Estimates for ideal, clean interfaces

NdOCl(001) [P4/nmm] deposited on ZnCr2O4(100) [Fd-3m] | ML-estimated r²SCAN+rVV10 | work of separation 1.59 J/m²
ScSi(010) [Cmcm] deposited on BaZnF4(110) [Cmc2_1] | ML-estimated r²SCAN+rVV10 (remark: this method failed a lab check: work of separation) | work of separation 1.51 J/m²
Ge2Sb2Te5(0001) [P-3m1] deposited on CaAgP(10-10) [P-62m] | ML-estimated r²SCAN+rVV10 | work of separation 0.85 J/m²
I4mm Pb2ZrTiO6(110) [perovskite (100)] on Pm-3m SrTiO3(110) | ML-estimated r²SCAN+rVV10 | work of separation 1.24 J/m²
NiSb(10-11) [P6_3/mmc] deposited on Rh(100) [Fm-3m] | ML-estimated r²SCAN+rVV10 | work of separation 3.35 J/m²
FeAs2(010) [Pnnm] deposited on PbS(100) [Fm-3m] | ML-estimated r²SCAN+rVV10 | work of separation 0.45 J/m²
Pt3Si(110) [C2/m] deposited on PrOCl(001) [P4/nmm] | ML-estimated r²SCAN+rVV10 (remark: this method failed a lab check: work of separation) | work of separation 0.58 J/m²
IrGe4(0001) [P3_121] deposited on Rb2PbCl6(111) [Fm-3m] | ML-estimated r²SCAN+rVV10 (remark: this method failed a lab check: work of separation) | work of separation 1.26 J/m²
Nb2C(011) [Pnma] deposited on AlInN2(100) [Pmc2_1] [wurtzite (11-20)] | ML-estimated r²SCAN+rVV10 (remark: this method failed a lab check: work of separation) | work of separation 2.85 J/m²
CaNb2O4(100) [Pbcm] deposited on Ba2CaWO6(110) [I4/m] | ML-estimated r²SCAN+rVV10 | work of separation 1.49 J/m²
CaMg2As2(0001) [P-3m1] deposited on InAs(111)A [F-43m] | ML-estimated r²SCAN+rVV10 | work of separation 0.78 J/m²
Ti(0001) [P6_3/mmc] deposited on YCo5(0001) [P6/mmm] | ML-estimated r²SCAN+rVV10 | work of separation 5.66 J/m²
Fm-3m Ni(111) on P63/mcm Ti5Si3(0001) | ML-estimated r²SCAN+rVV10 | work of separation 4.41 J/m²
6H SiC(0001)A on P21/c SrBiO3(011) | ML-estimated r²SCAN+rVV10 | work of separation 4.55 J/m²
MoP(10-11) [P-6m2] deposited on AgGaS2(103) [I-42d] | ML-estimated r²SCAN+rVV10 (remark: this method failed a lab check: work of separation) | work of separation 1.59 J/m²
AuSn4(010) [Ccce] deposited on Rb2O(100) [Fm-3m] | ML-estimated r²SCAN+rVV10 (remark: this method failed a lab check: work of separation) | work of separation 0.51 J/m²
Au(111) in contact with V-terminated 211 MAX-structured V2AlC(0001) | ML-estimated r²SCAN+rVV10 (remark: this method has passed no lab check, and failed one on pairs that react) | work of separation 4.22 J/m²
Ta4N5(100) [I4/m] deposited on LaOF(101) [P4/nmm] | ML-estimated r²SCAN+rVV10 (remark: this method failed a lab check: work of separation) | work of separation 1.91 J/m²
NiMnSb(110) [F-43m] deposited on Cu2ZnSiTe4(110) [I-42m] | ML-estimated r²SCAN+rVV10 (remark: this method failed a lab check: work of separation) | work of separation 1.28 J/m²
SrNb4O6(001) [P4/mmm] deposited on HfRu(100) [Pm-3m] | ML-estimated r²SCAN+rVV10 | work of separation 2.36 J/m²
NbN(10-11) [P-6m2] deposited on ScNi2(100) [Fd-3m] | ML-estimated r²SCAN+rVV10 | work of separation 3.31 J/m²
PtIn2(111) [Fm-3m] deposited on Fe4N(100) [Pm-3m] | ML-estimated r²SCAN+rVV10 | work of separation 2.68 J/m²
Bi2O2Se(103) [I4/mmm] deposited on BeSe(110) [F-43m] | ML-estimated r²SCAN+rVV10 | work of separation 0.61 J/m²
Cu2GeTe3(101) [Imm2] deposited on Ni(111) [Fm-3m] | ML-estimated r²SCAN+rVV10 | work of separation 2.06 J/m²
SiO2(101) [P4_12_12] deposited on Mg2Sn(111) [Fm-3m] | ML-estimated r²SCAN+rVV10 | work of separation 1.99 J/m²
Nb3Te(100) [Pm-3n] deposited on LaNi2(100) [Fd-3m] | ML-estimated r²SCAN+rVV10 | work of separation 3.55 J/m²
BeTe(111)A [F-43m] deposited on Be2C(111) [Fm-3m] | ML-estimated r²SCAN+rVV10 | work of separation 0.54 J/m²
AgAlO2(10-10) [P6_3/mmc] deposited on PdSe2(001) [Pbca] | ML-estimated r²SCAN+rVV10 | work of separation 0.42 J/m²
ZrB2(10-11) [P6/mmm] deposited on SnSe(100) [Pnma] | ML-estimated r²SCAN+rVV10 (remark: this method failed a lab check: work of separation) | work of separation 1.34 J/m²
W(110) [Pm-3n] deposited on As2Se3(010) [P2_1/c] | ML-estimated r²SCAN+rVV10 (remark: this method failed a lab check: work of separation) | work of separation 2.62 J/m²
K2PdCl4(001) [P4/mmm] deposited on BiVO4(010) [C2/c] | ML-estimated r²SCAN+rVV10 | work of separation 0.25 J/m²
YZn(100) [Pm-3m] deposited on Nb6C5(11-1) [C2/m] | ML-estimated r²SCAN+rVV10 | work of separation 3.37 J/m²